Rough figures, taken from calculations and perturbed at random

compound & symmetry & system & functional & remark & -2/-3 transition level relative to the CBM (downward) [eV] \\
\hline
monoclinic HfO2 & P21/c & W on the Hf sublattice next to C on the O sublattice & approximate HSE06 & C_O–W_Hf can rearrange into a lower defect & -0.11 \\